Surrogate-model predictions

P63mc ZnO(11-20) on R3c BiFeO3(11-20) | ML-predicted r2SCAN+rVV10 | work of separation 1.56 J/m²
Re(0001) coating on rock salt-structured NaCl(110) | ML-predicted r2SCAN+rVV10 (remark: this method failed a lab check: a work of adhesion's change between two substrates) | work of separation 0.54 J/m²
CaMg₂Bi₂(0001) with a TlBiTe₂(0001) overlayer | ML-predicted r2SCAN+rVV10 | work of separation 0.6 J/m²
Pm-3m ZrRh3(100) on Fd-3m ZnFe2O4(100) | ML-predicted r2SCAN+rVV10 (remark: this method failed a lab check: work of separation) | work of separation 3.01 J/m²
InGaAs₂(100) [zincblende (110)] with a Ni₃P(100) overlayer | ML-predicted r2SCAN+rVV10 (remark: this method failed a lab check: work of separation) | work of separation 1.83 J/m²
AlNbO₄(110) with a TaN(10-10) [P-6m2] overlayer | ML-predicted r2SCAN+rVV10 (remark: this method failed a lab check: work of separation) | work of separation 0.76 J/m²
Im-3m Cs(110) on I4/mmm HfH2(101) | ML-predicted r2SCAN+rVV10 | work of separation 0.48 J/m²
K(100) with a Nb₃Au(111) overlayer | ML-predicted r2SCAN+rVV10 | work of separation 1.07 J/m²
K₂PdCl₄(100) with a RbSmO₂(10-14) overlayer | ML-predicted r2SCAN+rVV10 | work of separation 0.58 J/m²
triclinic HfZrO₄(001) [baddeleyite (001)] with a HfS₃(001) overlayer | ML-predicted r2SCAN+rVV10 | work of separation 0.32 J/m²
Hf₃AlN(001) with a NbIr₃(111) overlayer | ML-predicted r2SCAN+rVV10 | work of separation 4.56 J/m²
K₂SiF₆(111) with a ScCl₃(0001) overlayer | ML-predicted r2SCAN+rVV10 | work of separation 0.17 J/m²